1. K0.5Ag0.5Ta0.75Nb0.25O3/Y0.5Bi0.5ScO3 on SrTiO3(001): an ML model of a dielectric-dependent hybrid + spin-orbit coupling (remark: this method failed a lab check) band offset CBM(second layer) − CBM(first layer) 1.70 eV
2. tetragonal pentamolybdenum trisilicide (110)/tetragonal strontium peroxide (001) interface, lattice match 2: ML-r²SCAN+rVV10 (remark: this method failed a lab check) work per unit area to separate the interface into two free surfaces 5.16 J/m2
3. NiPoO₂ (space group P6₃/mmc, hexagonal): ML-r²SCAN, quasi-harmonic to first order mean linear thermal expansion coefficient at 300 K from r2SCAN 11.0 ppm/K
4. tetragonal strontium disulfide (001)/cubic lead selenide (100) interface: ML-r²SCAN+rVV10 with HSE06 band edges band offset VBM(film) − VBM(substrate) -1.24 eV
5. CdIn₂Sn (space group P4/mmm, tetragonal): ML-r2SCAN meta-GGA average linear thermal expansion coefficient at 300 K 25.7 ppm/K
6. Mg-terminated potassium magnesium fluoride (001) (cubic perovskite structure) with a rhodium (111) overlayer: ML-r²SCAN+rVV10 with HSE06 band edges Schottky barrier to the conduction band 4.98 eV
7. Y2Sc3Se6 (space group C2/m): ML-r2SCAN meta-GGA modulus of rigidity (G) 44.8 GPa
8. YCuTeS (space group P2₁/c, monoclinic), neutral copper vacancy, μ_Cu at the Cu-rich limit: ML-r²SCAN+rVV10 formation energy E_f 0.11 eV
9. dicalcium silicate (space group P2₁/c, monoclinic), iron on the calcium site: ML-HSE06 hybrid DFT (remark: further charges may be stable) transition level ε(0/-) measured from the VBM 4.89 eV
10. Sc₂Rh₂BaSn₃ (space group Cm, monoclinic): ML-r2SCAN meta-GGA intraband plasma frequency 3.01 eV
11. aluminum nitride (112̄0) (wurtzite structure) with a cadmium (0001) overlayer: ML-r²SCAN+rVV10 (remark: this method failed a lab check) reversible work per unit area to separate the interface into two free surfaces 0.90 J/m2
12. Mg₂CdF₆ (space group Pbcn, orthorhombic), (101) surface plane: ML-r²SCAN+rVV10 E_vac − E_VBM 8.49 eV
13. Ra₂ZnUO₆ (space group Fm3̄m, cubic): ML-r²SCAN+U predicted bandgap energy 2.29 eV
14. CaBiCr₂O₈ (space group F222, orthorhombic): ML-r²SCAN, quasi-harmonic to first order mean linear thermal expansion coefficient at 300 K from r2SCAN 8.0 ppm/K
15. Rh₁₂Pt₂Ge₇ (space group R3̄, rhombohedral): ML-r2SCAN meta-GGA B_0 213 GPa
16. GeAs₂O₅ (space group P2₁, monoclinic): ML-r2SCAN meta-GGA average electron effective mass 1.21 m_0
17. a-Ca₀.₆Si₀.₄O₁.₀₂N₀.₂₅/4H-SiC insulator-semiconductor interface: ML-r²SCAN with hybrid band edges (remark: a learned potential made the glass; this method failed a lab check) band offset CBM(insulator) − CBM(semiconductor) 0.74 eV
18. PdSn on InAs(001): ML-r2SCAN meta-GGA interfacial energy 0.79 J/m2
19. Tl₄TeS₃F₄ (space group P3m1, trigonal), T = 300 K: ML-r²SCAN+rVV10 isotope-pure lattice thermal conductivity (LTC) 0.57 W m⁻¹ K⁻¹
20. BaTiIrO₆ (space group P312, trigonal): ML-r²SCAN+U average electron effective mass 4.8 m_0
21. amorphous Si-Al-Y-O (cation ratio Si:Al:Y = 47:39:14): an ML model of a learned potential ρ_mass 2.87 g/cm^3
22. K₂InGaS₄ (space group P1̄, triclinic): ML-r2SCAN meta-GGA modulus of rigidity (G) 11.4 GPa
23. Pm-3m ZrRu(110) on Fm-3m Ba2MgWO6(111): ML-r²SCAN+rVV10 with HSE06 band edges (remark: this method failed a lab check) Schottky barrier to the conduction band 0.33 eV
24. tetragonal niobium arsenide (001)/hexagonal molybdenum ditelluride (0001) interface: ML-r²SCAN+rVV10 (remark: this method failed a lab check) work per unit area to separate the interface into two free surfaces 1.72 J/m2